Crystal & Symmetry & Functional & Result \\
\hline
Sc4RuRhCu2 & R-3m & ML-DFT-r2SCAN & absorption cross section per particle volume (C$_{abs}$/V) for a small sphere immersed in water, 400 to 700 nm 20 μm²/μm³ \\
YLaAsTe & R3m & ML-r2SCAN+rVV10 & interband contribution to ε$_{2}$ at 0.5 eV 4.0 \\
LiV12Si13 & R-3 & ML-DFT-r2SCAN & Young's modulus E 292 GPa \\
As$_{2}$MgS$_{6}$ & P$\bar{3}$1c & ML-r2SCAN+rVV10 & cohesive energy 3.2 eV atom⁻¹ \\